InP(110) contacted by VIr / ML-DFT (r2SCAN) / γ$_{int}$ 0.93 J/m^2
NdPaO$_{4}$ in R-3m / ML-DFT (r2SCAN) / conduction-band effective mass 3.1 m_0